| formula | method | remark | total dielectric constant (electronic + ionic) |
|---|---|---|---|
| amorphous 36.1Ta2O5·38.1TiO2·15MgO·10.9TeO2 | ML-r²SCAN | a learned potential made the glass | 21 |
| a-(In2O3)0.605(SnO2)0.319(Ga2O3)0.076 | ML-r²SCAN | a learned potential made the glass | 16 |
| a-Ge50Sb6Te37Se7 | ML-r²SCAN | a learned potential made the glass | 31 |
| amorphous 60.5TiO2·16.3Al2O3·23.3SnO2 | ML-r²SCAN | a learned potential made the glass | 19 |
| amorphous 64.9SiO2·28.7MgO·6.4La2O3 | ML-r²SCAN | a learned potential made the glass | 8 |
| amorphous 45.2SnO2·21.3Ta2O5·25.8WO3·7.7Ga2O3 | ML-r²SCAN | a learned potential made the glass | 14 |
| amorphous 53.2SiO2·26.6Al2O3·20.3ZnO | ML-r²SCAN | a learned potential made the glass | 6.6 |
| amorphous 63SiO2·24La2O3·13Al2O3 | ML-r²SCAN | a learned potential made the glass | 11 |